Machine-learning estimates, not calculations

monoclinic HfO2, nearest-neighbor pair of substitutional W on the Hf sublattice and Fe in place of one Hf atom; ML-HSE06; complex binding energy, Fe_Hf(-2) + W_Hf(+1) → Fe_Hf–W_Hf(-1) 0.64 eV
m-ZrO2, extra Co atom between lattice sites adjacent to a single W atom replacing Zr; surrogate HSE06 (remark: shallow levels aren't counted); (-1/-2) level measured from the valence band maximum 4.89 eV
4H-SiC, Cl(C) diffusing via V(C) in charge state +1; surrogate r2SCAN; rate-limiting migration barrier 4.03 eV
tetragonal GeO2, 1NN complex of Se on the O sublattice with Ge at a site normally held by O; surrogate HSE06 (remark: shallow levels aren't counted); transition level above valence band (+2/+1) 2.19 eV
orthorhombic Si2N2O, complex of Ti replacing a Si atom and a H atom at an interstitial site; ML-HSE06; neutral complex dissociation energy 1.48 eV
Ge (Fd-3m), Ag_int^+2, diamond-cubic; ML-estimated r2SCAN; migration barrier 0.37 eV
2H-WSe2, potassium atom at an interstitial site beside titanium substituting for tungsten; surrogate HSE06; binding energy when E_F lies at the conduction band's bottom 0.84 eV
2H-MoS2 (P63/mmc), nearest-neighbor pair of tungsten at a molybdenum site and arsenic in place of one molybdenum atom; estimated HSE06; binding energy (positive if they attract) (Fermi level at the valence band's top) -0.14 eV
CaF2 (Fm-3m), Sn migration by the interstitial mechanism, fluorite-type, charge +2; estimated r2SCAN; migration barrier 1.78 eV
silicon, nearest-neighbour configuration of substitutional Ag on the Si site and substitutional N on the Si site; ML-estimated HSE06 (remark: shallow levels aren't counted); transition level above valence band (0/-1) 0.68 eV
zinc-blende GaAs, Al substituting for Ga with Si on the As sublattice as its nearest neighbour; ML-HSE06 (remark: shallow levels aren't counted); transition level above valence band (0/-1) 0.01 eV
A-La2O3, Sr substituting for La immediately neighbouring P occupying one O site; ML-predicted HSE06; complex binding energy, P_O(0) + Sr_La(-1) → P_O–Sr_La(-1) 0.16 eV
α-quartz SiO2, complex of Be occupying one Si site and a single C atom replacing Si at nearest-neighbour separation; estimated HSE06; binding energy (positive if they attract) (between neutral defects) 1.17 eV
wurtzite GaN, one Ga atom in an interstitial position in the first coordination shell of the N_i defect; ML-HSE06; pair binding energy at total charge +3 1.03 eV
α-Al2O3, Y_int^+1; ML-estimated r2SCAN; kinetic barrier to long-range diffusion 2.53 eV
HfZrO4 (Pc), C occupying one Zr site adjacent to the Sr_Zr substitutional defect, an ordered alloy; ML-predicted HSE06; binding energy with the Fermi level at mid-gap 1.01 eV